# Predictions of a model fitted to DFT for possibly hypothetical materials (not simulated directly)

At the ML-r²SCAN level, rhombohedral Li₂SO₄ (R3̄) (at 300 K) shows an isotopically pure lattice thermal conductivity of 5 W/(m K).